Estimates for ideal, clean interfaces

- MgPd(111) deposited on CsAgO(110): ML-predicted r²SCAN+rVV10 (remark: this method failed a lab check: work of separation) work of separation 1.02 J/m²
- Na2O(111) deposited on Tb2O2Te(101): ML-predicted r²SCAN+rVV10 work of separation 1.07 J/m²
- thortveitite-type Sc2Si2O7(110) with a Sc(0001) overlayer: ML-predicted r²SCAN+rVV10 (remark: this method failed a lab check: a work of adhesion's change between two substrates) work of separation 1.59 J/m²
- Pm-3m CoAl(110) on R-3m PtCoO2(11-20): ML-predicted r²SCAN+rVV10 work of separation 3.05 J/m²
- Ti3Se4(10-10) deposited on V2GaC(0001): ML-predicted r²SCAN+rVV10 work of separation 2.66 J/m²
- SrMg2As2(10-11) deposited on Ca2GeO4(100): ML-predicted r²SCAN+rVV10 work of separation 0.89 J/m²
- InAs(110) deposited on SnF3(100): ML-predicted r²SCAN+rVV10 work of separation 0.48 J/m²
- Al(100) deposited on Ge(110): ML-predicted r²SCAN+rVV10 (remark: this method failed a lab check: work of separation) work of separation 1.83 J/m²
- Ni5Ge3(100) deposited on PbClF(001): ML-predicted r²SCAN+rVV10 (remark: this method failed a lab check: work of separation) work of separation 0.74 J/m²
- P42/n Zr3Ge(100) on P63mc ZnO(11-20): ML-predicted r²SCAN+rVV10 (remark: this method failed a lab check: work of separation) work of separation 3.2 J/m²
- Bi(0001) deposited on As2Te3(001): ML-predicted r²SCAN+rVV10 (remark: this method failed a lab check: work of separation) work of separation 0.36 J/m²
- CrO2(100) deposited on VN(100): ML-predicted r²SCAN+rVV10 work of separation 2.38 J/m²
- FeCo(110) deposited on Si2CN4(100): ML-predicted r²SCAN+rVV10 (remark: this method failed a lab check: work of separation) work of separation 1.97 J/m²
- PaIr3(110) deposited on LaYO3(100): ML-predicted r²SCAN+rVV10 (remark: this method failed a lab check: work of separation) work of separation 2.72 J/m²
- I4/mcm Co2B(101) on I4/mcm CuAl2(211): ML-predicted r²SCAN+rVV10 work of separation 3.96 J/m²
- LiTl(110) deposited on Nb2B3(010): ML-predicted r²SCAN+rVV10 work of separation 2.24 J/m²
- LaPd3(110) deposited on Na(111): ML-predicted r²SCAN+rVV10 work of separation 1.71 J/m²
- P63/mmc Ru(10-11) on P63/mmc AuSn(0001): ML-predicted r²SCAN+rVV10 work of separation 3.21 J/m²
- BaF2(110) deposited on KAs(001): ML-predicted r²SCAN+rVV10 work of separation 0.58 J/m²
- NbPd3(112) deposited on ThNi2(0001): ML-predicted r²SCAN+rVV10 work of separation 3.93 J/m²
- Ni3N(0001) deposited on KLuS2(0001): ML-predicted r²SCAN+rVV10 (remark: this method failed a lab check: work of separation) work of separation 0.64 J/m²
- aluminium diboride-type MgB2(10−11) with an Al(111) overlayer: ML-predicted r²SCAN+rVV10 (remark: this method has passed no lab check, and failed one on pairs that react) work of separation 2.09 J/m²
- Al(110) deposited on Mg(10-10): ML-predicted r²SCAN+rVV10 work of separation 1.35 J/m²
- PtCoO2(0001) deposited on Ni2Si(001): ML-predicted r²SCAN+rVV10 work of separation 5.74 J/m²
- hexagonal Co(10-10) deposited on NbP(001): ML-predicted r²SCAN+rVV10 work of separation 4.29 J/m²
- hexagonal GaN(10-10) deposited on Ba4Sb2O(001): ML-predicted r²SCAN+rVV10 work of separation 1.52 J/m²
- fcc Co(111) deposited on Cs2HgO2(001): ML-predicted r²SCAN+rVV10 (remark: this method failed a lab check: work of separation) work of separation 0.41 J/m²
- Mo2C(010) deposited on V3S(101): ML-predicted r²SCAN+rVV10 work of separation 4.9 J/m²
- YIr2(110) deposited on Mo2B(101): ML-predicted r²SCAN+rVV10 work of separation 5.75 J/m²
- P42/mmc PtS(112) on Fd-3m C(100): ML-predicted r²SCAN+rVV10 work of separation 2.23 J/m²
- ThIr5(11-21) deposited on Cr3C(010): ML-predicted r²SCAN+rVV10 work of separation 6.04 J/m²
- CuGaSe2(101) deposited on ZnV2O6(001): ML-predicted r²SCAN+rVV10 work of separation 0.32 J/m²